Estimates, from a fitted model

For each compound: ML-estimated highest phonon frequency [cm⁻¹]; ML-estimated thermal conductivity κ [W/(m K)]
In₅Se₅Br₀.₀₅Cl₀.₉₅ is 240 0.71
Cs4Rb2Hg2PbBr14 is 200 0.265
Zn₄Ni₃ is 280 68
Nd₂CoSnO₆ is 660 2.73
cubic C₆Cs₂MnNaO₆ (Fm3̄m) is 1900 1.53
BiCl is 180 1.19
Fe₂CuCl₈ is 400 1.76
ZnP₄ is 480 4.83
LiGdH₄ is 1400 3.41
SiNiH₂₄C₆N₆O₁₂ is 3500 1.98
tetragonal YbMn₂Pb₂ (I4/mmm) is 210 3.20
CaFe₆B₂C is 760 8.4
YBi2S4Br is 290 0.69
K₃La(PO₄)₂ is 1100 1.71
orthorhombic Hg₂SnS₄ (Pnma) is 370 0.73
DyI₃O₉ is 810 1.16
Sr₃Nb₂ZnO₉ is 820 2.09
Yb3V3Ag2Sb2O18 is 930 2.41
RbB₂H₇ is 2500 2.34
EuGaCdO₄ is 670 4.97
Cs₂PtC₁.₄N₀.₆ is 2000 1.19
Ba₃Ta₂CuO₉ is 810 2.54
HfTi₂C₃ is 660 33.9
trigonal Cs₂Sn₂Pt (P3̄m1) is 220 0.73
RbGaBr₄ is 270 0.54
Sr(NH₃)₂I₂ is 2600 1.18
Sc₅Si₄ is 400 3.56
Y2ScVO6 is 670 4.23
I41md TbSiGa is 350 15.2
Pd0.96Rh0.04ZnS2 is 370 4.85
Nd1.98Pr0.02Zn15Ge2 is 240 21.8
Tm₂MnZnO₆ is 660 2.19